Estimates, from a fitted model

The tabulated ML-estimated lattice constant a of CsAgS (P4/nmm) is 5.11 ångströms.